# Properties predicted by machine learning for known or invented materials (not simulated directly)

Formula & Space group & Theory & Remark & Highest optical phonon frequency at Γ [cm⁻¹] \\
\hline
NiRh4S8 & F-43m & ML-r²SCAN & without LO-TO splitting & 380 \\
orthorhombic dicalcium ruthenate & #65 & ML-r²SCAN & without LO-TO splitting & 612 \\